Surrogate-model predictions

crystal & functional & remark & result \\
\hline
TiRe(110) (Pm$\bar{3}$m)/Tm(0001) (P6$_{3}$/mmc) junction & estimated r2SCAN+rVV10 & - & work of interfacial separation 3.68 J m-2 \\
Fe(110) on Ti-ended Ti2SnC(0001) (211 MAX structure) & estimated r2SCAN+rVV10 & this method has passed no lab check, and failed one on pairs that react & work of separation (WoS) 4.64 J m-2 \\
TiNiSn(110) (F$\bar{4}$3m)/MgF$_{2}$(110) (P4$_{2}$/mnm) junction & estimated r2SCAN+rVV10 & - & work of interfacial separation 0.63 J m-2 \\
ErSb(100) (Fm$\bar{3}$m)/TaNi$_{3}$(010) (Pmmn) junction & estimated r2SCAN+rVV10 & - & work of interfacial separation 3.33 J m-2 \\
Mo-terminated Mo$_{3}$Si(110)–Zr(0001) interface & estimated r2SCAN+rVV10 & this method has passed no lab check, and failed one on pairs that react & work of separation (WoS) 4.44 J m-2 \\
BaAg$_{2}$(011) (Imma)/NbSb$_{2}$(10$\bar{1}$) (C2/m) junction & estimated r2SCAN+rVV10 & - & work of interfacial separation 1.25 J m-2 \\
Ag$_{2}$F(10$\bar{1}$0) (P$\bar{3}$m1)/Ag$_{3}$AsS$_{3}$(11$\bar{2}$0) (R3c) junction & estimated r2SCAN+rVV10 & this method failed a lab check: work of separation & work of interfacial separation 0.91 J m-2 \\
Li(110) (Im$\bar{3}$m)/Ba$_{2}$PbO$_{4}$(001) (I4/mmm) junction & estimated r2SCAN+rVV10 & this method failed a lab check: work of separation & work of interfacial separation 1.69 J m-2 \\
C(111) (Fd-3m) on Tl2PtCl6(111) (Fm-3m) & estimated r2SCAN+rVV10 & - & work of interfacial separation 0.3 J m-2 \\
TiRu(111) (Pm$\bar{3}$m)/Tm(10$\bar{1}$0) (P6$_{3}$/mmc) junction & estimated r2SCAN+rVV10 & - & work of interfacial separation 3.99 J m-2 \\
BaHI(001) (P4/nmm)/ZrSe$_{2}$(0001) (P$\bar{3}$m1) junction & estimated r2SCAN+rVV10 & - & work of interfacial separation 0.2 J m-2 \\
P4/mmm FeNi(001) on F-43m GaN(110) & estimated r2SCAN+rVV10 & this method failed a lab check: work of separation & work of interfacial separation 2.79 J m-2 \\
HoMg(100) (Pm$\bar{3}$m)/YbIn(100) (Pm$\bar{3}$m) junction & estimated r2SCAN+rVV10 & - & work of interfacial separation 2.66 J m-2 \\
CuS(0001) (P6$_{3}$/mmc)/Ti$_{2}$AlC(0001) (P6$_{3}$/mmc) junction & estimated r2SCAN+rVV10 & - & work of interfacial separation 5.33 J m-2 \\
Li$_{2}$CeN$_{2}$(0001) (P$\bar{3}$m1)/Rb$_{2}$PtS$_{2}$(011) (Immm) junction & estimated r2SCAN+rVV10 & - & work of interfacial separation 0.48 J m-2 \\
PdSe$_{2}$(001) (Pbca)/MgAl$_{2}$O$_{4}$(100) (Fd$\bar{3}$m) junction & estimated r2SCAN+rVV10 & - & work of interfacial separation 0.46 J m-2 \\